monoclinic Ge₂Sb (C2/m) was studied in ML-TASK, where its estimated bandgap equals 0.42 eV.
monoclinic Ac₃Zn₆GaAg₃F₂₇ (C2/m) was studied in ML-r2SCAN, where its estimated bandgap equals 2.79 eV.
Within ML-r2SCAN, orthorhombic Ga₄Sb₄Te₅Se₂ (Pnma) is found to have a r2SCAN electronic dielectric constant of 11.4.
Within ML-r2SCAN, an Au₂Bi contact on AlGaN₂(000-1) is found to have an interfacial energy of 1.58 J m⁻².
the Si₀.₇₈₁₂₅Ge₀.₂₁₈₇₅/Si₀.₅Ge₀.₅ heterojunction on a (001) Si substrate was studied in ML-HSE06+SOC (remark: this method failed a lab check), where its conduction band step from Si₀.₇₈₁₂₅Ge₀.₂₁₈₇₅ to Si₀.₅Ge₀.₅ equals 0.11 eV.
Within ML-r2SCAN+rVV10 with HSE06 band edges, the single-layer WS₂/HfN(100) interface (remark: this method failed a lab check) is found to have an n-SBH of 0.29 eV.
triclinic TeMoO₆ (0 0 1) (P-1) was studied in ML-r2SCAN+U, where its ionization potential equals 8.18 eV.
HfGe2O6 (C2/c) was studied in ML-HSE06, where its estimated bandgap equals 6.06 eV.
Within ML-r2SCAN, tetragonal K₂CoBiSe₄ (1 0 2) (I-42m) is found to have an ionization potential of 4.52 eV.
Within ML-r2SCAN, tetragonal Sc₂FeMgAs (P4/mmm) is found to have an estimated bandgap of 0.00 eV.
Se_P in orthorhombic AlSiP₃ (Pnma) was studied in ML-DD-RSH-CAM (remark: further charges may be stable), where its (+/0) charge transition level above the VBM equals 0.77 eV.
Within ML-HSE06, O_P in cubic ordered InAs₀.₂₅P₀.₇₅ (P-43m) (remark: further charges may be stable) is found to have a (0/-) charge transition level above the VBM of 1.18 eV.
rhombohedral V₇Cd₃C₄ (R-3m) was studied in ML-r2SCAN, where its electrical resistivity at 300 K equals 40.9 μΩ·cm.
Se_F in podlesnoite (BaCa₂(CO₃)₂F₂) (in the growth that favours it most) was studied in ML-r2SCAN with HSE06 band edges (remark: further charges may be stable), where its formation energy with the Fermi level at midgap equals 2.58 eV.
orthorhombic MgMn₃Pd₄ (0 1 1) (Fmmm) was studied in an ML model of the study of adsorption in HSE06 (starting from r2SCAN's structures), where its energy of adsorption of OH from the Heyd–Scuseria–Ernzerhof (HSE06) functional equals -0.87 eV.
Within ML-r2SCAN, silicon barium aluminum oxide glass (Si₀.₆₇Ba₀.₁₇Al₀.₁₆O₁.₇₅) (remark: a learned potential made the glass) is found to have a DC dielectric constant of 6.44.
Within ML-r2SCAN+rVV10, the single-layer ZrNCl/W(100) interface is found to have an unrelaxed work of adhesion of 1.16 J m⁻².
Within ML-r2SCAN+rVV10, a Pm-3m ScAl₃(110)/P-3m1 SrMg₂Sb₂(10-11) stack (remark: this method failed a lab check) is found to have an ideal work of separation (W_sep) of 1.04 J m⁻².
RuAl(110) deposited on TiSi-terminated Ti₅Si₃(0001) was studied in ML-r2SCAN+rVV10 (remark: this method failed a lab check), where its separation work equals 3.99 J m⁻².
Within ML-HSE06, Ti2NiP5 (Pnma) is found to have an estimated bandgap of 0.00 eV.
the single-layer ZrS₃/Cu(110) interface was studied in ML-r2SCAN+rVV10 with HSE06 band edges (remark: this method failed a lab check), where its n-SBH equals 0.22 eV.
La(111) deposited on Ca-terminated CaSnO₃(010) was studied in ML-r2SCAN+rVV10 (remark: this method failed a lab check), where its separation work equals 1.58 J m⁻².
Within ML-r2SCAN, orthorhombic LaRhO₃ is found to have a r2SCAN electronic dielectric constant of 9.1.
Within ML-r2SCAN, HfSiO₄ with a Cu₃Ti metal gate, with 4.5 interfacial O atoms per nm² (remark: a learned potential made the glass) is found to have an unrelaxed W_sep of 2.18 J m⁻².
A dilute Zn solute in Al (P63/mmc) was studied in ML-r2SCAN, where its solution energy relative to the elemental solute equals 0.27 eV.
orthorhombic Pd₃Pb₂P (0 1 0) (Cmc2₁) was studied in ML-r2SCAN, where its work function φ equals 4.10 eV.
Within ML-r2SCAN+rVV10 with HSE06 band edges, monolayer PdS2 on Os(10-10) (remark: this method failed a lab check) is found to have an n-SBH of 1.02 eV.
Within ML-HSE06, Eu_Ag in rhombohedral Ag₃NSeO₃ (R3c) (remark: further charges may be stable) is found to have a (+/0) charge transition level above the VBM of 1.80 eV.
Within ML-r2SCAN, trigonal BaSrCaMgSi₂O₈ (0001) (P3m1) is found to have a specific surface energy of 1.17 J m⁻².
Within ML-r2SCAN, Al₂O₃ with a Ba₃Nb metal gate (remark: a learned potential made the glass) is found to have an unrelaxed W_sep of 2.45 J m⁻².
monoclinic SrAs₂O₆ (P2₁/c) was studied in ML-r2SCAN0, where its ion-clamped dielectric constant equals 3.02.
cubic ordered Zn₀.₇₅Mg₀.₂₅S (P-43m) was studied in ML-r2SCAN (remark: without LO-TO splitting), where its top zone-centre optical mode equals 360 cm⁻¹.